Estimates for ideal, clean interfaces

Within ML-predicted r2SCAN+rVV10, I4/mmm In(110) on Fm-3m CaSe(100) (remark: this method failed a lab check: work of separation) is found to have a work per unit area to separate the interface into two free surfaces of 0.44 J m⁻². Pm-3m YMg(110) on Fm-3m ZrC(100) was studied in ML-predicted r2SCAN+rVV10, where its work per unit area to separate the interface into two free surfaces equals 2.08 J m⁻². Within ML-predicted r2SCAN+rVV10, the Hf(0001)/MoO₂(010) interface (remark: this method has passed no lab check, and failed one on pairs that react) is found to have a reversible work per unit area to separate the interface into two free surfaces of 4.24 J m⁻². Within ML-predicted r2SCAN+rVV10, Au(111) on a BaSnF₆(01-12) substrate (remark: this method failed a lab check: work of separation) is found to have a work per unit area to separate the interface into two free surfaces of 0.36 J m⁻². Within ML-predicted r2SCAN+rVV10, Fd-3m Ge(111) on I4122 CdAs2(100) is found to have a work per unit area to separate the interface into two free surfaces of 1.15 J m⁻². P-421c Pd4S(100) on P42/mnm MoO2(101) was studied in ML-predicted r2SCAN+rVV10, where its work per unit area to separate the interface into two free surfaces equals 2.36 J m⁻². Within ML-predicted r2SCAN+rVV10, P42/mnm GeO2(100) on Fm-3m PbSe(100) is found to have a work per unit area to separate the interface into two free surfaces of 0.43 J m⁻². TbTe(100) on a RbNdSe₂(0001) substrate was studied in ML-predicted r2SCAN+rVV10 (remark: this method failed a lab check: work of separation), where its work per unit area to separate the interface into two free surfaces equals 0.26 J m⁻². Na(110) on Nb2O5(100) (B-type pentoxide structure) was studied in ML-predicted r2SCAN+rVV10 (remark: this method failed a lab check: a work of adhesion's change between two substrates), where its reversible work per unit area to separate the interface into two free surfaces equals 1.37 J m⁻². Within ML-predicted r2SCAN+rVV10, Ni₂B(101) on a Ho(0001) substrate is found to have a work per unit area to separate the interface into two free surfaces of 4.18 J m⁻². Within ML-predicted r2SCAN+rVV10, Pt(110) on a Ru₅Si₃(010) substrate is found to have a work per unit area to separate the interface into two free surfaces of 4.48 J m⁻². ScSe(100) on an In(001) substrate was studied in ML-predicted r2SCAN+rVV10, where its work per unit area to separate the interface into two free surfaces equals 0.81 J m⁻². V₃B₂(201) on a NbAu₂(11-20) substrate was studied in ML-predicted r2SCAN+rVV10, where its work per unit area to separate the interface into two free surfaces equals 4.44 J m⁻². Within ML-predicted r2SCAN+rVV10, Fm-3m Co2MnGe(110) on Fm-3m Ag(110) is found to have a work per unit area to separate the interface into two free surfaces of 2.53 J m⁻². the Cu₃Au(111)/MoB₂(10−14) interface was studied in ML-predicted r2SCAN+rVV10 (remark: this method has passed no lab check, and failed one on pairs that react), where its reversible work per unit area to separate the interface into two free surfaces equals 2.89 J m⁻². Zr₅Te₄(100) on a ZrGeTe₄(010) substrate was studied in ML-predicted r2SCAN+rVV10 (remark: this method failed a lab check: work of separation), where its work per unit area to separate the interface into two free surfaces equals 0.97 J m⁻². RuO₂(110) on a fcc Co(111) substrate was studied in ML-predicted r2SCAN+rVV10, where its work per unit area to separate the interface into two free surfaces equals 2.52 J m⁻². Pt₃Si(11-1) on a NbIr₃(110) substrate was studied in ML-predicted r2SCAN+rVV10, where its work per unit area to separate the interface into two free surfaces equals 4.36 J m⁻². Fm-3m Co(100) on Pm-3n Nb3Pt(100) was studied in ML-predicted r2SCAN+rVV10, where its work per unit area to separate the interface into two free surfaces equals 4.27 J m⁻². Within ML-predicted r2SCAN+rVV10, α-W(110) on a TaNi₃(010) substrate is found to have a work per unit area to separate the interface into two free surfaces of 5.32 J m⁻². Within ML-predicted r2SCAN+rVV10, FeGa₃(001) on a Ba₃P₄(100) substrate is found to have a work per unit area to separate the interface into two free surfaces of 1.87 J m⁻². B₆As(10-11) on a ZrS₃(001) substrate was studied in ML-predicted r2SCAN+rVV10, where its work per unit area to separate the interface into two free surfaces equals 1.36 J m⁻². Within ML-predicted r2SCAN+rVV10, Co₂FeAl(110) on a Pb₂ZrTiO₆(110) [perovskite (100)] substrate (remark: this method failed a lab check: work of separation) is found to have a work per unit area to separate the interface into two free surfaces of 1.31 J m⁻². Within ML-predicted r2SCAN+rVV10, InP(110) on a SrSnO₃(001) substrate is found to have a work per unit area to separate the interface into two free surfaces of 1.44 J m⁻². Within ML-predicted r2SCAN+rVV10, FePt(001) on an AgAlS₂(110) substrate (remark: this method failed a lab check: work of separation) is found to have a work per unit area to separate the interface into two free surfaces of 2.22 J m⁻². Within ML-predicted r2SCAN+rVV10, SrSn₂As₂(0001) on a KLaTe₂(0001) substrate (remark: this method failed a lab check: work of separation) is found to have a work per unit area to separate the interface into two free surfaces of 0.25 J m⁻². Nb₄N₅(100) on a TaNi₃(010) substrate was studied in ML-predicted r2SCAN+rVV10, where its work per unit area to separate the interface into two free surfaces equals 3.26 J m⁻². Within ML-predicted r2SCAN+rVV10, Tl₂O(0001) on a SnF₃(111) substrate is found to have a work per unit area to separate the interface into two free surfaces of 0.27 J m⁻². Within ML-predicted r2SCAN+rVV10, I4/mmm Y2BiO2(101) on P42/mnm MoO2(100) is found to have a work per unit area to separate the interface into two free surfaces of 1.52 J m⁻². Within ML-predicted r2SCAN+rVV10, Pnma MoGe2(001) on Cmcm CaTi2O4(010) is found to have a work per unit area to separate the interface into two free surfaces of 2.23 J m⁻². Within ML-predicted r2SCAN+rVV10, MoN(11-20) on a Rb₂S(111) substrate (remark: this method failed a lab check: work of separation) is found to have a work per unit area to separate the interface into two free surfaces of 1.03 J m⁻². Within ML-predicted r2SCAN+rVV10, Nb₂B₃(010) on a BeO(11-20) substrate (remark: this method failed a lab check: work of separation) is found to have a work per unit area to separate the interface into two free surfaces of 1.91 J m⁻².